ML-r²SCAN with hybrid band edges predicts that Nb₀.₉Tm₀.₁O₁.₇₅N₀.₄₄ on 4H-SiC (remark: a learned potential made the glass; this method failed a lab check; 4f levels left out) has a conduction band offset (CBO, Nb₀.₉Tm₀.₁O₁.₇₅N₀.₄₄ minus 4H-SiC) of -0.6 eV.
ML-r²SCAN with hybrid band edges predicts that TbLaO₃ on GaN (remark: a learned potential made the glass; this method failed a lab check; 4f levels left out) has a conduction band offset (CBO, TbLaO₃ minus GaN) of 1.5 eV.
ML-r²SCAN with hybrid band edges gives Dy₀.₈Al₀.₂O₁.₅ on InGaAs₂ (remark: a learned potential made the glass; this method failed a lab check; 4f levels left out) a conduction band offset (CBO, Dy₀.₈Al₀.₂O₁.₅ minus InGaAs₂) of 2.7 eV.
ML-r²SCAN with hybrid band edges gives amorphous Ta0.6Ge0.4O1.67N0.42 on monolayer WSe2 (remark: a learned potential made the glass; this method failed a lab check) a conduction band offset (CBO, Ta₀.₆Ge₀.₄O₁.₆₇N₀.₄₂ minus WSe₂) of 0.2 eV.
ML-r²SCAN with hybrid band edges predicts that amorphous Sn0.8P0.2O2.1 on 4H-SiC (remark: a learned potential made the glass; this method failed a lab check) has a conduction band offset (CBO, Sn₀.₈P₀.₂O₂.₁ minus 4H-SiC) of -1.4 eV.
ML-r²SCAN with hybrid band edges predicts that amorphous Hf0.6Ge0.4O2 on GaN (remark: a learned potential made the glass; this method failed a lab check) has a conduction band offset (CBO, Hf₀.₆Ge₀.₄O₂ minus GaN) of 1.7 eV.
ML-r²SCAN with hybrid band edges predicts that Al₂Mg₂O₅ on InGaAs₂ (remark: a learned potential made the glass; this method failed a lab check) has a conduction band offset (CBO, Al₂Mg₂O₅ minus InGaAs₂) of 2.7 eV.
ML-r²SCAN with hybrid band edges predicts that Ga₀.₆La₀.₄O₁.₅ on GaAs (remark: a learned potential made the glass; this method failed a lab check) has a conduction band offset (CBO, Ga₀.₆La₀.₄O₁.₅ minus GaAs) of 1.1 eV.
ML-r²SCAN with hybrid band edges predicts that Al₂Ca₂O₅ on InGaAs₂ (remark: a learned potential made the glass; this method failed a lab check) has a conduction band offset (CBO, Al₂Ca₂O₅ minus InGaAs₂) of 2.8 eV.
ML-r²SCAN with hybrid band edges predicts that Nb₀.₉Al₀.₁O₂.₄ on GaN (remark: a learned potential made the glass; this method failed a lab check) has a conduction band offset (CBO, Nb₀.₉Al₀.₁O₂.₄ minus GaN) of 0.8 eV.
ML-r²SCAN with hybrid band edges predicts that amorphous Ti0.6Ga0.4O1.8 on InP (remark: a learned potential made the glass; this method failed a lab check) has a conduction band offset (CBO, Ti₀.₆Ga₀.₄O₁.₈ minus InP) of 1.6 eV.
ML-r²SCAN with hybrid band edges predicts that In₂O₃ on 4H-SiC (remark: a learned potential made the glass; this method failed a lab check) has a conduction band offset (CBO, In₂O₃ minus 4H-SiC) of -1.8 eV.
ML-r²SCAN with hybrid band edges predicts that amorphous Lu0.8Hf0.2O1.6 on monolayer WSe2 (remark: a learned potential made the glass; this method failed a lab check) has a conduction band offset (CBO, Lu₀.₈Hf₀.₂O₁.₆ minus WSe₂) of 2.3 eV.
ML-r²SCAN with hybrid band edges predicts that Y₀.₆Al₀.₄O₁.₀₉N₀.₂₇ on 1L WS₂ (remark: a learned potential made the glass; this method failed a lab check) has a conduction band offset (CBO, Y₀.₆Al₀.₄O₁.₀₉N₀.₂₇ minus WS₂) of 2.7 eV.
ML-r²SCAN with hybrid band edges predicts that Ba₂La₂O₅ on Ga₂AsP (remark: a learned potential made the glass; this method failed a lab check) has a conduction band offset (CBO, Ba₂La₂O₅ minus Ga₂AsP) of 1.0 eV.
ML-r²SCAN with hybrid band edges gives ErO₁.₀₉N₀.₂₇ on 4H-SiC (remark: a learned potential made the glass; this method failed a lab check; 4f levels left out) a conduction band offset (CBO, Er₁O₁.₀₉N₀.₂₇ minus 4H-SiC) of -0.3 eV.
ML-r²SCAN with hybrid band edges predicts that InSmO₃ on InAs (remark: a learned potential made the glass; this method failed a lab check; 4f levels left out) has a conduction band offset (CBO, InSmO₃ minus InAs) of 1.5 eV.
ML-r²SCAN with hybrid band edges predicts that amorphous Mg0.6Al0.4O1.2 on monolayer MoTe2 (remark: a learned potential made the glass; this method failed a lab check) has a conduction band offset (CBO, Mg₀.₆Al₀.₄O₁.₂ minus MoTe₂) of 2.3 eV.
ML-r²SCAN with hybrid band edges gives Ge₀.₅Ta₀.₅O₁.₉₃N₀.₂₁ on 4H-SiC (remark: a learned potential made the glass; this method failed a lab check) a conduction band offset (CBO, Ge₀.₅Ta₀.₅O₁.₉₃N₀.₂₁ minus 4H-SiC) of 0.5 eV.
ML-r²SCAN with hybrid band edges gives amorphous La0.8Y0.2O1.29N0.14 on Ga2AsP (remark: a learned potential made the glass; this method failed a lab check) a conduction band offset (CBO, La₀.₈Y₀.₂O₁.₂₉N₀.₁₄ minus Ga₂AsP) of 1.1 eV.
ML-r²SCAN with hybrid band edges, after melting in r²SCAN gives Lu₀.₅Zr₀.₅O₁.₅N₀.₁₇ on Si (remark: this method failed a lab check) a conduction band offset (CBO, Lu₀.₅Zr₀.₅O₁.₅N₀.₁₇ minus Si) of 1.4 eV.
ML-r²SCAN with hybrid band edges predicts that La₀.₆Tm₀.₄O₁.₀₉N₀.₂₇ on GaN (remark: a learned potential made the glass; this method failed a lab check; 4f levels left out) has a conduction band offset (CBO, La₀.₆Tm₀.₄O₁.₀₉N₀.₂₇ minus GaN) of 1.0 eV.
ML-r²SCAN with hybrid band edges predicts that Si₀.₈In₀.₂O₁.₉ on SiGe (remark: a learned potential made the glass; this method failed a lab check) has a conduction band offset (CBO, Si₀.₈In₀.₂O₁.₉ minus SiGe) of 1.7 eV.
ML-r²SCAN with hybrid band edges predicts that Pr₀.₆Sc₀.₄O₁.₅ on SiGe₃ (remark: a learned potential made the glass; this method failed a lab check; 4f levels left out) has a conduction band offset (CBO, Pr₀.₆Sc₀.₄O₁.₅ minus SiGe₃) of 2.4 eV.
ML-r²SCAN with hybrid band edges predicts that amorphous Er1O0.91N0.39 on Si (remark: a learned potential made the glass; this method failed a lab check; 4f levels left out) has a conduction band offset (CBO, Er₁O₀.₉₁N₀.₃₉ minus Si) of 1.1 eV.
ML-r²SCAN with hybrid band edges gives Ti₀.₆Pr₀.₄O₁.₈ on 3C-SiC (remark: a learned potential made the glass; this method failed a lab check; 4f levels left out) a conduction band offset (CBO, Ti₀.₆Pr₀.₄O₁.₈ minus 3C-SiC) of 1.8 eV.
ML-r²SCAN with hybrid band edges gives Zr₀.₆Sc₀.₄O₁.₈ on 4H-SiC (remark: a learned potential made the glass; this method failed a lab check) a conduction band offset (CBO, Zr₀.₆Sc₀.₄O₁.₈ minus 4H-SiC) of 0.4 eV.
ML-r²SCAN with hybrid band edges predicts that Er₀.₇Al₀.₃O₀.₉₁N₀.₃₉ on GaAs (remark: a learned potential made the glass; this method failed a lab check; 4f levels left out) has a conduction band offset (CBO, Er₀.₇Al₀.₃O₀.₉₁N₀.₃₉ minus GaAs) of 1.5 eV.
ML-r²SCAN with hybrid band edges predicts that BLaO₃ on Ge₇Sn (remark: a learned potential made the glass; this method failed a lab check) has a conduction band offset (CBO, BLaO₃ minus Ge₇Sn) of 3.8 eV.
ML-r²SCAN with hybrid band edges predicts that amorphous B0.8Nb0.2O1.7 on monolayer MoTe2 (remark: a learned potential made the glass; this method failed a lab check) has a conduction band offset (CBO, B₀.₈Nb₀.₂O₁.₇ minus MoTe₂) of 0.8 eV.
ML-r²SCAN with hybrid band edges gives Ti₀.₆La₀.₄O₁.₁N₀.₄₇ on GaN (remark: a learned potential made the glass; this method failed a lab check) a conduction band offset (CBO, Ti₀.₆La₀.₄O₁.₁N₀.₄₇ minus GaN) of 0.7 eV.
ML-r²SCAN with hybrid band edges gives Dy₀.₈Al₀.₂O₁.₀₉N₀.₂₇ on 4H-SiC (remark: a learned potential made the glass; this method failed a lab check; 4f levels left out) a conduction band offset (CBO, Dy₀.₈Al₀.₂O₁.₀₉N₀.₂₇ minus 4H-SiC) of 0.1 eV.